# A fitted model's guesses for materials that may not exist (not first-principles results)

compound, space group, theory, enthalpy of formation [eV/atom]
LiNiIn4, I4/mcm, ML-r2SCAN+rVV10, -0.19